Approximate values from a learned model for possibly hypothetical materials (not calculations).

## cubic aluminum niobium phosphide (Al$_{27}$NbP$_{26}$) (F$\bar{4}$3m, cubic)
ML-r²SCAN+rVV10 results
modulus of rigidity: 46 GPa

## VN (P-6m2)
ML-HSE06 hybrid DFT results
estimated band-gap energy: 0.0 eV

## tetragonal Ga$_{2}$SbP (P$\bar{4}$m2, tetragonal)
ML-r²SCAN and r²SCAN+rVV10 results
high-frequency dielectric constant: 12

## monoclinic niobium rhodium iridium germanide (Nb$_{2}$RhIrGe$_{2}$) (Pm, monoclinic), diffusion of interstitial germanium, path: the easiest
ML-r²SCAN on a learned potential's paths results
activation energy for migration: 1.1 eV

## monoclinic HgCu$_{2}$GeTeSe$_{3}$(10$\bar{1}$) surface (Cm, monoclinic)
ML-r²SCAN+rVV10 results
surface energy γ: 0.5 J m-2

## Pnma Co2Si(101) on P63mc GaN(10-10)
ML-r²SCAN+rVV10 results
remark: this method failed a lab check
work of separation: 2.6 J m-2

## zircon-type ZrSiO$_{4}$ (110) deposited on cubic LaN (100)
ML-r²SCAN+rVV10 with HSE06 band edges results
VBO (ZrSiO$_{4}$ relative to LaN): -4.7 eV

## orthorhombic Li$_{9}$Mg$_{4}$Ga$_{2}$Ge$_{3}$Rh$_{6}$ (Cmce, orthorhombic)
ML-r2SCAN meta-GGA results
modulus of rigidity: 43 GPa

## rhombohedral FeSr$_{2}$SiO$_{6}$ (R$\bar{3}$, rhombohedral)
ML-r²SCAN+U results
formation energy per atom: -2.7 eV atom⁻¹

## rhombohedral Sb (R$\bar{3}$m, rhombohedral), dilute limit of In doping
ML-r²SCAN+rVV10 results
E$_{sol}$ relative to the pure solute element: 0.1 eV

## tetragonal BaGe$_{2}$F$_{6}$ (I4/mmm, tetragonal)
ML-r2SCAN meta-GGA results
hole effective mass m$_{h}$*: 1.7 m₀

## cubic gallium yttrium nitride (Ga$_{3}$YN$_{4}$) (P$\bar{4}$3m, cubic), N$_\text{Y}$
ML-HSE06 hybrid DFT results
remark: further charges may be stable
trap level E$_{t}$ − E$_{v}$ (0/1-): 2.3 eV

## a-N$_{3}$H$_{2}$ (density 2.166 g/cm³)
ML-r²SCAN+rVV10 results
remark: a learned potential made the glass
elastic modulus (E): 133 GPa

## monoclinic TmNa$_{4}$Te$_{2}$P (Cm, monoclinic)
ML-r2SCAN meta-GGA results
hole effective mass m$_{h}$*: 0.7 m₀

## K2Li2UTe4 (C2/m)
ML-r²SCAN+rVV10 results
effective mass of electrons: 6 m₀

## GaP with a Sc$_{0.7}$Zr$_{0.3}$O$_{1.65}$ overlayer
ML-r²SCAN with hybrid band edges results
remark: a learned potential made the glass; this method failed a lab check
conduction band offset (Sc$_{0.7}$Zr$_{0.3}$O$_{1.65}$ relative to GaP): 1.2 eV

## monoclinic strontium yttrium niobium oxide (Sr$_{2}$YNbO$_{6}$) (C2/m, monoclinic), (100) surface plane
ML-r2SCAN meta-GGA results
surface energy γ: 1.2 J m-2

## Td-MoTe$_{2}$/ML WSi$_{2}$N$_{4}$ contact
ML-r²SCAN+rVV10 with HSE06 band edges results
remark: this method failed a lab check
barrier height Φ$_{Bn}$: 1.7 eV

## tetragonal copper aluminum telluride (CuAlTe$_{2}$) (I$\bar{4}$2d, tetragonal), Al$_\text{Te}$
ML-r²SCAN with HSE06 band edges results
remark: further charges may be stable
trap level E$_{t}$ − E$_{v}$ (1+/0): 0.6 eV

## cubic intermetallic Cs$_{3}$Bi (Fm$\bar{3}$m, cubic)
ML-r²SCAN+rVV10 results
hole effective mass m$_{h}$*: 1.0 m₀

## AlP (110) covered by PtCoO$_{2}$
ML-r²SCAN with HSE06 band edges results
remark: this method failed a lab check
barrier height Φ$_{Bn}$: 0.9 eV

## a-Si$_{0.61}$Y$_{0.23}$B$_{0.16}$O$_{x}$
ML-r²SCAN+rVV10 results
remark: a learned potential made the glass
dens.: 3.0 g/cc

## Mg2GaNbO6 (C2/m), (11-1) surface, from the bulk band edges
ML-HSE06 hybrid DFT results
E$_{vac}$ − E$_{VBM}$: 7.5 eV

## AlAsSb (Sb fraction 0.125)–ZnS heterointerface, pseudomorphic on GaAs(110)
ML-HSE06 + spin-orbit coupling results
remark: this method failed a lab check
CBO (ZnS relative to AlAs$_{0.875}$Sb$_{0.125}$): -0.1 eV